bilayer Cu3Te2O6I2 by ML-r2SCAN+rVV10 (remark: this method failed a lab check) => work of separation 0.266 J m-2